Machine-learning estimates for real and hypothetical materials (not calculations).

ML-DFT (r2SCAN) predicts that Ga5GeTi2 [P-6m2, hexagonal] has a lowest free-carrier plasma energy of 4.0 eV.
ML-DFT (r2SCAN) gives Ag5Cu4 [Pm, monoclinic] a lowest free-carrier plasma energy of 7.7 eV.
ML-DFT (r2SCAN) gives AlMgScSn [Pmmm, orthorhombic] a lowest free-carrier plasma energy of 5.2 eV.
ML-DFT (r2SCAN) predicts that Pt2ScY3 [P-3m1, trigonal] has a lowest free-carrier plasma energy of 2.3 eV.
ML-DFT (r2SCAN) predicts that AsMgYb [P-62m, hexagonal] has a lowest free-carrier plasma energy of 0.6 eV.
ML-DFT (r2SCAN) gives Ir2PTa [Pnma, orthorhombic] a lowest free-carrier plasma energy of 1.6 eV.
ML-DFT (r2SCAN) predicts that CaLaScPt6 [P6/mmm] has a lowest free-carrier plasma energy of 2.8 eV.
ML-DFT (r2SCAN) predicts that CrFe8Nb3 [R3m, rhombohedral] has a lowest free-carrier plasma energy of 2.4 eV.
ML-DFT (r2SCAN) predicts that Ta2Th [P4/nmm, tetragonal] has a lowest free-carrier plasma energy of 4.1 eV.
ML-DFT (r2SCAN) predicts that Nb2RhZn8 [C2/m, monoclinic] has a lowest free-carrier plasma energy of 2.6 eV.
ML-DFT (r2SCAN) predicts that Ge3SiZr5 [P63/mcm, hexagonal] has a lowest free-carrier plasma energy of 2.4 eV.
ML-DFT (r2SCAN) gives AlCMnY2 [P4/mmm, tetragonal] a lowest free-carrier plasma energy of 2.6 eV.
ML-DFT (r2SCAN) gives Y2Zr3Ni8Ir6Au2 [P21/c] a lowest free-carrier plasma energy of 2.2 eV.
ML-DFT (r2SCAN) gives C2Ta3TiZn2 [P3m1, trigonal] a lowest free-carrier plasma energy of 2.7 eV.
ML-r2SCAN+rVV10 gives P2S6Sc [R3, rhombohedral] a lowest free-carrier plasma energy of 0.8 eV.
ML-DFT (r2SCAN) gives Al2Pt3Sr [Pnma, orthorhombic] a lowest free-carrier plasma energy of 2.8 eV.